Within ML-DFT-r2SCAN, trigonal TaFe4Rh5 (P3m1) is found to have a light transmittance τv of a 10 nm layer of 15 %.